Surrogate-model predictions

α-Al<sub>2</sub>O<sub>3</sub>, F interstitial defect paired with Sn replacing Al / estimated HSE06 (remark: shallow levels aren't counted) / donor level (0/+) above E<sub>v</sub> 1.25 eV
ferroelectric orthorhombic HfO<sub>2</sub>, Fe interstitial defect paired with a Hf antisite on the O site / estimated HSE06 / pair binding energy (Hf<sub>O</sub> (q = -1) + Fe<sub>i</sub> (q = 0) -> (Hf<sub>O</sub>–Fe<sub>i</sub>) (q = -1), positive = bound) 1.1 eV
3C-SiC (F-43m), N on C's site next to S on Si's site / ML-HSE06 (remark: shallow levels aren't counted) / donor level (0/+) below E<sub>c</sub> 0.09 eV